Task: estimate the ML-r²SCAN, of the electrons alone, at long wavelengths result for Sr12Hf6Zr5TiO36 (space group P4/mmm).
Answer: n_max − n_min 0.008

Task: estimate the ML-r²SCANh, of the electrons alone, at long wavelengths result for calcium metaantimonate (space group #162).
Answer: n_max − n_min 0.170

Q: What does ML-HSE give for MgHfCl6 (space group C2/c)?
A: The n_max − n_min is 0.069.

Q: What does ML-HSE give for ScNb₃(PO₄)₆ (space group #146)?
A: The n_max − n_min is 0.024.

Task: estimate the ML-HSE result for potassium yttrium pyrophosphate (space group #14).
Answer: n_max − n_min 0.023

Q: What does ML-PBE0, of the electrons alone, at long wavelengths give for potassium perrhenate (space group #216)?
A: The n_max − n_min is 0.000.

Q: What does ML-r²SCAN give for SrLa2PtO5 (space group P4/mbm)?
A: The n_max − n_min is 0.065.

Q: What does ML-r²SCANh, of the electrons alone, at long wavelengths give for Cs2Ge2S5 (space group C2/c)?
A: The n_max − n_min is 0.062.

Task: estimate the ML-HSE result for scandium bromide (space group #148).
Answer: n_max − n_min 0.146

Task: estimate the ML-HSE result for SrIn2S4 (space group Fddd).
Answer: n_max − n_min 0.205

Q: What does ML-HSE give for TlIn₂GaF₆ (space group #1)?
A: The n_max − n_min is 0.186.

Q: What does ML-r²SCAN give for gallium tantalate (space group #12)?
A: The n_max − n_min is 0.080.

Task: estimate the ML-HSE result for SrPdF6 (space group R-3).
Answer: n_max − n_min 0.029

Task: estimate the ML-r²SCAN+rVV10 and HSE06 result for LuAgS₄O₁₀ (space group #4).
Answer: n_max − n_min 0.061

Q: What does ML-HSE06, of the electrons alone, at long wavelengths give for LiLuO2 (space group I41/amd)?
A: The n_max − n_min is 0.022.

Q: What does ML-r²SCAN give for Rb₂Ir(IO₃)₆ (space group #148)?
A: The n_max − n_min is 0.055.

Q: What does ML-HSE give for Rb3BO3 (space group C2/m)?
A: The n_max − n_min is 0.054.

Q: What does ML-r²SCAN give for Ba₃Ge₅C₂O₅F₂₄ (space group #42)?
A: The n_max − n_min is 0.024.

Task: estimate the ML-HSE result for Pb2CaCrO6 (space group P-1).
Answer: n_max − n_min 0.135

Task: estimate the ML-r²SCAN result for SrLa₂(Te₃O₈)(TeO₃)₂ (space group #15).
Answer: n_max − n_min 0.144

Task: estimate the ML-r²SCAN and r²SCAN+rVV10 result for LaHgTe₂ (space group #160).
Answer: n_max − n_min 0.246

Q: What does ML-HSE give for LiBa3Be3(BO3)3F4 (space group R3m)?
A: The n_max − n_min is 0.058.

Task: estimate the ML-r²SCAN+U and HSE06 result for CsMnO(PO4) (space group P212121).
Answer: n_max − n_min 0.111

Q: What does ML-r²SCAN give for HfTi₂Pt₄Sb₄ (space group #121)?
A: The n_max − n_min is 0.063.

Task: estimate the ML-HSE result for Fr3FeBr5 (space group I4/mcm).
Answer: n_max − n_min 0.015

Q: What does ML-r²SCAN give for Ca3Ta2O8 (space group Cmce)?
A: The n_max − n_min is 0.022.

Q: What does ML-HSE give for AgBi₃Se₅ (space group #12)?
A: The n_max − n_min is 0.595.

Q: What does ML-HSE give for AgMnGaTe₃ (space group #8)?
A: The n_max − n_min is 0.064.

Q: What does ML-HSE give for Sc₈Mn₄VNi₃O₂₄ (space group #19)?
A: The n_max − n_min is 0.098.

Task: estimate the ML-HSE result for Li(NH3)Ga3H8 (space group Cc).
Answer: n_max − n_min 0.059

Q: What does ML-r²SCAN+U and HSE06 give for La₂NiHfO₆ (space group #14)?
A: The n_max − n_min is 0.034.